| compound | space group | case | method | remark | result |
|---|---|---|---|---|---|
| Ag3TaSe2Te2 | Cmm2, No. 35 | - | ML-r²SCAN+rVV10 | without LO-TO splitting | highest-frequency Γ mode without LO–TO splitting 251 1/cm |
| Cl5Cu4S10 | C2/m, No. 12 | - | ML-r²SCAN+rVV10 | - | formation energy from the elements -0.3 eV per atom |
| amorphous Zr0.58Ta0.28Ga0.14Ox | - | - | ML-r²SCAN+rVV10 | a learned potential made the glass | ρ 6.3 g/cm³ |
| Mg6Au | Cmcm, No. 63 | - | ML-r2SCAN meta-GGA | - | formation energy from the elements -0.2 eV per atom |
| Ba2Ca13Cr4N16 | Pbcm, No. 57 | - | ML-r2SCAN meta-GGA | - | shear modulus 48 GPa |
| Ti10Cu3Sn3 | P-62m, No. 189 | - | ML-r2SCAN meta-GGA | - | compression modulus 122 GPa |
| La2Ga2SnSiO | C2/m, No. 12 | (2 0 -1) surface plane | an ML model of the study of adsorption in HSE06+D4 (starting from r²SCAN's structures) | - | ΔE_C* (HSE06+D4) 3.4 eV |
| CaNiSi2 | R-3m, No. 166 | - | ML-r2SCAN meta-GGA | - | compression modulus 95 GPa |
| monolayer BiOI/Ir(111) interface | - | - | ML-r²SCAN+rVV10 with HSE06 band edges | this method failed a lab check | φ_Bn -0.3 eV |
| Pnma LaScO3(100) on P42/nmc HfO2(100) | - | - | ML-r²SCAN+rVV10 with HSE06 band edges | - | valence-band edge of LaScO3 above that of HfO2 0.1 eV |
| Ti7GeO16 | Cm, No. 8 | - | ML-HSE06 hybrid DFT | - | predicted band-gap energy 3.8 eV |
| Rb3Al2Bi3 | Cmcm, No. 63 | (0 2 1) surface plane | ML-r²SCAN+rVV10 | - | ionization energy 2.7 eV |